Within ML-DFT (r2SCAN), Na2TiO3 in Cmcm is found to have an ε(0) of 9.4.
Within ML-DFT (r2SCAN), VMoO4F in C2/m is found to have an ε(0) of 10.6.
InScTe₃ in R3m was studied in ML-r2SCAN+rVV10, where its ε(0) equals 15.4.
Within ML-PBEsol+U, CeO₃Ru in Pnma is found to have an ε(0) of 28.6.